orthorhombic RuSO₄ (Cmcm) by ML-hybrid DFT (HSE06) => predicted bandgap energy 2.6 eV
tetragonal Zn₂GeS₄ (I4̄) by ML-HSEsol (remark: without LO-TO splitting) => ω_max(Γ) 399 cm⁻¹
P-3m1 HfTe2(0001) on Im-3m W(110) by ML-r2SCAN+rVV10 (remark: this method failed a lab check) => W_sep 1.3 J/m^2
amorphous Si47B36Sn17 oxide by ML-r2SCAN+rVV10 (remark: a learned potential made the glass) => energy of formation -2.6 eV per atom
(0 1 1) monoclinic TaMnC surface (P2₁/c) by ML-DFT (PBEsol) => E_surf 2.9 J/m^2
film of rhombohedral NaInSe₂(101̄4) on rhombohedral CaGa₂As₂(202̄5) by ML-r2SCAN+rVV10 with HSE06 band edges => valence band offset ΔE_v (positive if lower in CaGa₂As₂) -2.5 eV
CuZn(110) on CaCO3(10−14) (calcite structure) by ML-r2SCAN+rVV10 with HSE06 band edges => n-SBH 3.7 eV
film of cubic CdSe(100) on cubic Li₂S(111) by ML-r2SCAN+rVV10 with HSE06 band edges => valence band offset ΔE_v (positive if lower in Li₂S) 0.8 eV